Rough figures, taken from calculations and perturbed at random

Formula; System; Method; Remark; Result
monoclinic HfO2; La_Hf substitution paired with a W_Hf substitution; approximate HSE06; -; fixed-charge binding energy for La_Hf(-1) + W_Hf(+1) → La_Hf–W_Hf(0) 0.93 eV
Hf0.5Zr0.5O2 in hafnia's polar orthorhombic form, with Hf and Zr in alternate (001) planes; Ta-on-Hf substitution in the first coordination shell of N on the O sublattice; approximate HSE06; -; thermodynamic 0/-1 level above the valence band 5.17 eV
bulk hexagonal BN; vacancy on the N site beside Si on the B site; approximate HSE06; -; complex binding energy, Si_B(+1) + v_N(0) → Si_B–v_N(+1) 3.03 eV
hexagonal La2O3; Ge on La's site next to Ge on La's site; approximate HSE06; the host may rearrange around Ge_La–Ge_La(+3); transition level above valence band (+3/+2) 0.66 eV